Rough figures, taken from calculations and perturbed at random.

The upper bound on the 3D migration barrier that approximate r²SCAN assigns to Pd interstitial migration in tetragonal SnO (P4/nmm, neutral) is about 2.2 eV.
The approximate r²SCAN value of the upper bound on the 3D migration barrier for Zr interstitial migration in orthorhombic YF3 (Pnma, +2 charge state, unpaired electrons: 2) (remark: If the spin changes on the way, to 0 unpaired electrons, the barrier in r2SCAN could be as low as 1.15 eV, or lower if opposite spins part; If the spin changes on the way, to 0 unpaired electrons, the barrier in HSE06 could be as low as 1.09 eV, or lower if opposite spins part) is about 2.2 eV.
In the case of Zn interstitial migration in orthorhombic YF3 (Pnma, +2 charge state), the upper bound on the 3D migration barrier from approximate r²SCAN is 2.6 eV.
Estimated upper bound on the 3D migration barrier for F interstitial migration in 4H-SiC (P63mc, -1 charge state) (approximate r²SCAN): 3.4 eV.
Approximate r²SCAN upper bound on the 3D migration barrier for the Cl–vacancy pair moving on the O sublattice in monoclinic ZrO2 (P21/c, +1 charge state) (remark: At the highest saddle the closed shell isn't the lowest electronic state): 2.90 eV.
For reference, the approximate r²SCAN upper bound on the 3D migration barrier for the Li–vacancy pair moving on the Be sublattice in wurtzite BeO (P63mc, -3 charge state) (remark: The guest and the vacancy have formal charges of one sign, so they may repel, and be kept together only by the definition) is 2.01 eV.
The upper bound on the 3D migration barrier that approximate r²SCAN assigns to In interstitial migration in θ-Al2O3 (C2/m, +3 charge state) (remark: The r2SCAN search in the smaller supercell gave a path whose top lies 0.5 eV above this path's highest saddle in that same cell; In r2SCAN a form with the displaced host atom further from the guest, or the host further rearranged, lies up to 0.5 eV below the lowest compact form; The r2SCAN search in 100 sites also met a path whose top is at only about 0.8 eV) is about 2.2 eV.
Based on approximate r²SCAN, the upper bound on the 3D migration barrier for Sb interstitial migration in rutile SnO2 (P42/mnm, +3 charge state) is estimated at 1.89 eV.
This section concerns S interstitial migration in wurtzite BeO (P63mc, +2 charge state), whose upper bound on the 3D migration barrier in approximate r²SCAN is about 1.0 eV.
Approximate r²SCAN | Ta interstitial migration in bulk 2H-MoS2 (P63/mmc, neutral, unpaired electrons: 5) (remark: In r2SCAN a form with the displaced host atom further from the guest, or the host further rearranged, lies up to 0.6 eV below the lowest compact form; If the spin changes on the way, to 1 unpaired electrons, the barrier in r2SCAN could be as low as 1.76 eV; If the spin changes on the way, to 3 unpaired electrons, the barrier in r2SCAN could be as low as 1.78 eV) | upper bound on the 3D migration barrier | about 3.73 eV
Q: What is the approximate r²SCAN upper bound on the 3D migration barrier for the Nb–vacancy pair moving on the Ni sublattice in orthorhombic NiSi (Pnma)? A: about 2.60 eV.
Question: For Ar interstitial migration in wurtzite AlN (P63mc, neutral) (remark: r2SCAN's barrier changed by +0.46 eV from the smaller supercell to the larger, so it may not be converged in the cell's size), what is the upper bound on the 3D migration barrier in approximate r²SCAN? Answer: about 2.69 eV.
If you need the Em in the (0 0 1) plane (upper bound) for H interstitial migration in β-Ga2O3 (C2/m, +1 charge state), approximate r²SCAN gives about 1.3 eV.
Estimated Em in the (0 0 1) plane (upper bound) for Si interstitial migration in ordered crystalline InGaZnO4 (P2/m, +4 charge state) (remark: In r2SCAN a form with the displaced host atom further from the guest, or the host further rearranged, lies up to 0.4 eV below the lowest compact form) (approximate r²SCAN): 2.02 eV.
Next is Al interstitial migration in 4H-SiC (P63mc, +3 charge state), where approximate r²SCAN puts the upper bound on the 3D migration barrier at about 2.99 eV.
What does approximate r²SCAN give for the Em in the (2 0 -1) plane (upper bound) of Au interstitial migration in β-Ga2O3 (C2/m, +1 charge state)? 2.1 eV.
The value we adopt for the approximate r²SCAN upper bound on the 3D migration barrier of C interstitial migration in bulk 2H-WS2 (P63/mmc, neutral) is 3.42 eV.
